P63mc ZnS(0001)A [4H polytype]/R-3 MgTiO3(01-12)
functional: ML-r²SCAN+rVV10 with HSE06 band edges
electron barrier from MgTiO3 into ZnS: -0.01 eV

Mn3SnO6 (Pc)
functional: ML-r²SCAN+U
characteristic Debye temperature Θ: 522 K

CuZn2Y6Sb5Se6 (Pmma)
functional: ML-DFT-r2SCAN
vibrational free energy F_vib at T = 200 K: -5.8 meV/atom

BiCaO2At (Pmn21)
functional: ML-r²SCAN shifted to the HSE06 gap+SOC
Abbe coefficient: 8.9

Co7Cr3Si2Ge2 (Cm)
functional: ML-DFT-r2SCAN
interband part of Im ε(ω) at a photon energy of 0.75 eV: 29.3

Cu4In3Sr5Ba3 (P4/mmm)
functional: ML-DFT-r2SCAN
interband part of Im ε(ω) at a photon energy of 0.5 eV: 53

ZrGeMoOs3 (Pnma)
functional: ML-r²SCAN+rVV10
magnitude of the spin polarization at the Fermi level: 2.0 %

IrAl7O12 (R3)
functional: ML-r²SCAN+U
maximum magnetic moment on an individual atom: 0.83 Bohr magnetons

WTa8 (I4/mmm)
functional: ML-DFT-r2SCAN
v_F,rms: 5.46 ×10⁵ m/s

AlZnRhZr (F-43m)
functional: ML-DFT-r2SCAN
interband part of Im ε(ω) at a photon energy of 1.25 eV: 33.9

VTc4Si3 (I4/mcm)
functional: ML-r²SCAN+rVV10
Q_LSP (−ε′/ε″) at 633 nm: 0.00

In3Th (Pm-3m)
functional: ML-DFT-r2SCAN
elastic anisotropy index Aᵁ: 0.053

CoNaF4 (P-1)
functional: ML-r²SCAN+U
estimated E_g (direct): 2.58 eV

Sc3Ti8Si5Ag3N (Pm)
functional: ML-DFT-r2SCAN
reflectance at a wavelength of 633 nm: 51.3 %

Na2NiVF7 (Imma)
functional: ML-r²SCAN+U
characteristic Debye temperature Θ: 451 K

Zr3Ni3S8 (R-3m)
functional: ML-DFT-r2SCAN
interband part of Im ε(ω) at a photon energy of 0.5 eV: 23.8

Ir3Mo (P-6m2)
functional: ML-DFT-r2SCAN
Q_LSP (−ε′/ε″) at 633 nm: 0.04

MgY3N (Cmmm)
functional: ML-DFT-r2SCAN
interband part of Im ε(ω) at a photon energy of 2 eV: 14.7

ThNI (thorium nitride iodide) (P4/nmm)
functional: ML-DFT-r2SCAN
polaron-renormalized electron effective mass: 1.19 m_e

amorphous Si65Co18Al17 oxynitride with 53% N
functional: ML-r²SCAN+rVV10
remark: a learned potential made the glass
average bond length: 1.793 Å

Au(001)–B-type pentoxide-type Nb2O5(111) interface
functional: ML-r²SCAN+rVV10
remark: this method failed a lab check
W_adh (upper limit 2 × metal surface energy): 0.61 J/m²

Sr2MnSnS5 (Cmc21)
functional: ML-r²SCAN and PBEsol+U
largest longitudinal piezoelectric charge coefficient: 19.8 pC/N

PdNiP (Pnma)
functional: ML-DFT-r2SCAN
solar absorptance at zero transmittance: 43.0 %

SrFrAs (P4/nmm)
functional: ML-DFT-HSE06
refr. index: 2.42